Calculated results with some random noise added

{"compound": "α-quartz GeO₂", "system": "pair made of interstitial hydrogen and nitrogen replacing oxygen", "method": "approximate DFT-HSE06", "Eb (N_O′ + Hᵢ• -> (N_O-Hᵢ)×, > 0 is attractive) [eV]": 3.15}
{"compound": "cubic diamond (C)", "system": "pair made of interstitial carbon and aluminum at a substitutional site", "method": "approximate DFT-HSE06", "Eb (Al_C′ + Cᵢ′ -> (Al_C-Cᵢ)′′, > 0 is attractive) [eV]": 1.3}
{"compound": "sapphire (Al₂O₃)", "system": "pair made of zinc replacing aluminum and gallium replacing aluminum", "method": "approximate DFT-HSE06", "remark": "some electrons of Ga_Al–Zn_Al(-3) may be the host's own; some electrons of Ga_Al(-2) may be the host's own", "Eb (Ga_Al′′ + Zn_Al′ -> (Ga_Al-Zn_Al)′′′, > 0 is attractive) [eV]": -0.84}
{"compound": "3C-SiC", "system": "pair made of the carbon vacancy and phosphorus replacing silicon", "method": "approximate DFT-HSE06", "Eb (neutral defects, > 0 is attractive) [eV]": 0.9}
{"compound": "o-HfO₂", "space_group": "Pca2₁, #29", "system": "pair made of yttrium replacing hafnium and magnesium replacing hafnium", "method": "approximate DFT-HSE06", "(-1/0) CTL above the VBM [eV]": 1.19}
{"compound": "diamond cubic Si", "space_group": "Fd3̄m, #227", "system": "pair made of boron at a substitutional site and aluminum at a substitutional site", "method": "approximate DFT-HSE06", "Eb (Al_Si′ + B_Si′ -> (Al_Si-B_Si)′′, > 0 is attractive) [eV]": -0.07}
{"compound": "cuprite (Cu₂O)", "system": "pair made of zinc replacing copper and sodium replacing copper", "method": "approximate DFT-HSE06", "(-1/0) CTL below the CBM [eV]": 0.95}
{"compound": "Ag", "space_group": "Fm-3m", "system": "Re migration by the vacancy mechanism, fcc, on Ag's site, paired with a vacancy of Ag", "method": "approximate DFT-r2SCAN", "remark": "The lowest form has the vacancy as far from the guest as the definition allows, so they may repel, and be kept together only by the definition", "migration barrier for 3D percolation [eV]": 1.14}
{"compound": "monoclinic ZrO₂", "system": "pair made of interstitial fluorine and titanium replacing zirconium", "method": "approximate DFT-HSE06", "remark": "the host may rearrange around Ti_Zr–F_i(0); Ti_Zr–F_i can rearrange into a lower defect", "(-1/0) CTL above the VBM [eV]": 1.25}
{"compound": "α-quartz SiO₂", "space_group": "P3₂21, #154", "system": "pair made of boron replacing silicon and aluminum replacing silicon", "method": "approximate DFT-HSE06", "Eb (Al_Si′ + B_Si′ -> (Al_Si-B_Si)′′, > 0 is attractive) [eV]": -1.11}
{"compound": "rutile SnO2", "space_group": "P42/mnm", "system": "Al on Sn's site next to Zn on Sn's site", "method": "approximate DFT-HSE06", "Eb (Al_Sn′ + Zn_Sn′ -> (Al_Sn-Zn_Sn)′′, > 0 is attractive) [eV]": 0.77}
{"compound": "ZrSiO₄", "space_group": "I4₁/amd, #141", "system": "pair made of yttrium replacing zirconium and nitrogen replacing oxygen", "method": "approximate DFT-HSE06", "(-2/-1) CTL above the VBM [eV]": 3.34}